cubic Li₂TaSbO₆ in Fm3̄m, no. 225 | ML-DFT-r2SCAN | hole mass 2.1 m_e
Na2Ca11TeBr22 in Immm | ML-r2SCAN+rVV10 | hole mass 3 m_e
Ba2NbN3 in C2/c | ML-r2SCAN+rVV10 | hole mass 2.9 m_e
YBi2O4Cl in P4/mmm | ML-DFT-r2SCAN | hole mass 1.1 m_e
tetragonal Rb₄YNp₃O₁₂ in I4/mmm, no. 139 | ML-r2SCAN+U | hole mass 13 m_e
rhombohedral Tl₃Ni₃HgMoAs₃O₁₆ in R3m, no. 160 | ML-r2SCAN+U | hole mass 5 m_e
tetragonal Cs₃AuF₆ in P4/mnc, no. 128 | ML-DFT-r2SCAN | hole mass 3.1 m_e
orthorhombic Rb₂TiO₃ (rubidium metatitanate) in Cmcm, no. 63 | ML-r2SCAN+U | hole mass 3.1 m_e
monoclinic AsS (arsenic(II) sulfide) in P2₁/c, no. 14 | ML-r2SCAN+rVV10 | hole mass 1.4 m_e
USi4Mo4Pd2O20 in P21/c | ML-r2SCAN+U | hole mass 9 m_e
triclinic Te₁₄H₂₈Cu₂O₂₀ in P1̄, no. 2 | ML-r2SCAN+rVV10 | hole mass 10 m_e
triclinic C₈H₁₃NO₃ in P1̄, no. 2 | ML-r2SCAN+rVV10 | hole mass 8 m_e
cubic GaVO₄ (gallium orthovanadate) in F4̄3m, no. 216 | ML-r2SCAN, averaged at 300 K, over all directions | mean hole mass 3 mₑ
Mg11V5O16 in R3 | ML-r2SCAN+U | hole mass 15 m_e
monoclinic La₂₄Al₇MoO₄₈ in Cm, no. 8 | ML-DFT-r2SCAN | hole mass 33 m_e
orthorhombic Sr₂Ca₄RuSe₇S in Immm, no. 71 | ML-DFT-r2SCAN | hole mass 1.5 m_e
orthorhombic RbKAs₃ in Fmmm, no. 69 | ML-r2SCAN+rVV10 | hole mass 0.6 m_e
Ba3ZnO4 in Pnma | ML-DFT-r2SCAN | hole mass 4 m_e
triclinic CaLa₂ZnO₆ in P1̄, no. 2 | ML-r2SCAN+U | hole mass 3.0 m_e
cubic Sc₂Pd₂O₇ in Fd3̄m, no. 227 | ML-DFT-r2SCAN | hole mass 2.2 m_e
rhombohedral LaGdAl₂SiO₈ in R32, no. 155 | ML-DFT-r2SCAN | hole mass 4 m_e
tetragonal Hf₃Zr₃H₆SeSN₄ in I4̄, no. 82 | ML-r2SCAN+rVV10 | hole mass 0.8 m_e
monoclinic RbInF₄·2H₂O in C2/c, no. 15 | ML-DFT-r2SCAN | hole mass 15 m_e
orthorhombic Si₂Cl₂O₇ in Cmc2₁, no. 36 | ML-DFT-r2SCAN | hole mass 6 m_e
triclinic C₃H₈Cl₅N₂NaO₂Os in P1̄, no. 2 | ML-r2SCAN+rVV10 | hole mass 15 m_e
rhombohedral CsRb₂Ag₃P₂ in R3̄m, no. 166 | ML-r2SCAN+rVV10 | hole mass 1.0 m_e
rhombohedral Cs₃Ag₃Sb₂ in R3̄m, no. 166 | ML-r2SCAN+rVV10 | hole mass 1.0 m_e
monoclinic Tl₃I₂Br in P2₁, no. 4 | ML-r2SCAN+rVV10 | hole mass 0.7 m_e
rhombohedral Ca₃PuTh₃O₁₂ in R3̄, no. 148 | ML-DFT-r2SCAN | hole mass 8 m_e
orthorhombic ordered K₀.₅Li₁.₅CeGeO₄ in Pmn2₁, no. 31 | ML-DFT-r2SCAN | hole mass 29 m_e
monoclinic Ra₃CeTh₂As₆ in C2/m, no. 12 | ML-r2SCAN+rVV10 | hole mass 0.9 m_e
triclinic Li₃AlMo₂O₆(SbO₄)₂ in P1̄, no. 2 | ML-DFT-r2SCAN | hole mass 7 m_e